Machine-learning estimates, not calculations

Ca(110) with a Ta$_2$C(0001) overlayer; estimated r²SCAN+rVV10; work of separation W$_{sep}$: 1.91 J/m2
Sc$_3$InN(110) with a Hf$_3$AlN(010) overlayer; estimated r²SCAN+rVV10; work of separation W$_{sep}$: 2.61 J/m2
P6/mmm ThNi2(10-10) on Cmcm YGe(001); estimated r²SCAN+rVV10; work of separation W$_{sep}$: 3.48 J/m2
R-3m Ti5Al2C3(0001) on P42/mnm RuO2(101); estimated r²SCAN+rVV10; work of separation W$_{sep}$: 5.6 J/m2
Sc$_2$Se$_3$(001) with an InSb(110) overlayer; estimated r²SCAN+rVV10; work of separation W$_{sep}$: 0.41 J/m2
CoAsS(010) with a SrPd$_2$(100) overlayer; estimated r²SCAN+rVV10 (remark: this method failed a lab check: work of separation); work of separation W$_{sep}$: 1.83 J/m2
Si(100) with a Tc(10$\bar{1}$1) overlayer; estimated r²SCAN+rVV10 (remark: this method failed a lab check: work of separation); work of separation W$_{sep}$: 3.57 J/m2
BaAu$_2$O$_4$(110) with a SrTl(110) overlayer; estimated r²SCAN+rVV10 (remark: this method failed a lab check: work of separation); work of separation W$_{sep}$: 2.93 J/m2
NaHoS$_2$(0001) with a Sc$_5$Si$_3$(0001) overlayer; estimated r²SCAN+rVV10 (remark: this method failed a lab check: work of separation); work of separation W$_{sep}$: 1.58 J/m2
Ce(111)/HfO$_2$(101) (tetragonal zirconia type) stack; estimated r²SCAN+rVV10 (remark: this method failed a lab check: a work of adhesion's change between two substrates); work of separation W$_{sep}$: 1.73 J/m2
Ca$_2$SnO$_4$(010) with a Ru$_2$B$_3$(10$\bar{1}$0) overlayer; estimated r²SCAN+rVV10 (remark: this method failed a lab check: work of separation); work of separation W$_{sep}$: 2.83 J/m2
AuZn(100) with a Lu(0001) overlayer; estimated r²SCAN+rVV10; work of separation W$_{sep}$: 3.67 J/m2
fcc Cu (111) grown on tetragonal K2PtCl4 (111); estimated r²SCAN+rVV10 (remark: this method failed a lab check: work of separation); work of separation W$_{sep}$: 0.42 J/m2
Sr$_2$In$_2$O$_5$(100) with a Pd(100) overlayer; estimated r²SCAN+rVV10 (remark: this method failed a lab check: work of separation); work of separation W$_{sep}$: 1.82 J/m2
TiGa$_3$(112) with a HgIn(01$\bar{1}$2) overlayer; estimated r²SCAN+rVV10; work of separation W$_{sep}$: 1.44 J/m2
Na(110)/Al-terminated 211 MAX-structured Nb$_2$AlC(0001) stack; estimated r²SCAN+rVV10 (remark: this method has passed no lab check, and failed one on pairs that react); work of separation W$_{sep}$: 1.15 J/m2
Y$_2$BiO$_2$(001) with a CoSi(110) overlayer; estimated r²SCAN+rVV10; work of separation W$_{sep}$: 2.64 J/m2
I4/mmm Sr4P2O(001) on P2/c ZnWO4(111); estimated r²SCAN+rVV10; work of separation W$_{sep}$: 0.77 J/m2
Ti(0001) with a Mo$_2$N(100) overlayer; estimated r²SCAN+rVV10; work of separation W$_{sep}$: 5 J/m2
Fm-3m Cu(110) on P6/mmm YGa2(0001); estimated r²SCAN+rVV10; work of separation W$_{sep}$: 3.06 J/m2
CaNb$_2$O$_6$(100) with a NbSe$_2$(0001) overlayer; estimated r²SCAN+rVV10 (remark: this method failed a lab check: work of separation); work of separation W$_{sep}$: 0.54 J/m2
P42/mnm IrO2(101) on Pm-3m ScAl3(110); estimated r²SCAN+rVV10; work of separation W$_{sep}$: 4.47 J/m2
R-3m RbLaO2(0001) on P63mc ZnS(10-10); estimated r²SCAN+rVV10; work of separation W$_{sep}$: 0.26 J/m2
PdTe(10$\bar{1}$0) with a Fe(100) overlayer; estimated r²SCAN+rVV10; work of separation W$_{sep}$: 2.14 J/m2
ferroelectric orthorhombic HfO$_2$(100) with a BaTe(100) overlayer; estimated r²SCAN+rVV10; work of separation W$_{sep}$: 0.94 J/m2
hexagonal MoS$_2$(0001) with a TaN(10$\bar{1}$0) [P$\bar{6}$m2] overlayer; estimated r²SCAN+rVV10 (remark: this method failed a lab check: work of separation); work of separation W$_{sep}$: 0.46 J/m2
MoP$_2$(111) with a V$_3$Sb(110) overlayer; estimated r²SCAN+rVV10; work of separation W$_{sep}$: 4.85 J/m2
CoGe$_2$(110) with a TbMg(110) overlayer; estimated r²SCAN+rVV10; work of separation W$_{sep}$: 2.88 J/m2
K$_3$P(0001) with a monoclinic MoO$_2$(100) overlayer; estimated r²SCAN+rVV10 (remark: this method failed a lab check: work of separation); work of separation W$_{sep}$: 0.64 J/m2
MgH$_2$(101) with a CaGeN$_2$(101) overlayer; estimated r²SCAN+rVV10; work of separation W$_{sep}$: 1.72 J/m2
Ce(001) on LaPO4(001) (monazite structure); estimated r²SCAN+rVV10 (remark: this method failed a lab check: a work of adhesion's change between two substrates); work of separation W$_{sep}$: 1.19 J/m2
P63/mmc Ti(10-10) on P63/mmc Ru(0001); estimated r²SCAN+rVV10; work of separation W$_{sep}$: 5.5 J/m2